# Estimates from a network trained on simulations for real and hypothetical materials

CdBe2Te3 (space group Cc) was studied in ML-HSE06, where its electronic polarisability equals 25.2 Å³ per formula unit.